According to ML-r²SCAN+rVV10, monoclinic barium phosphide (Ba3P2) (space group #12) (remark: without LO-TO splitting) has a highest phonon wavenumber at q = 0 (without LO–TO splitting) of 238 cm-1.
According to ML-r2SCAN, amorphous Si74Y17Cu9 oxynitride with 75% N (remark: a learned potential made the glass) has a dielectric constant κ (static) of 11.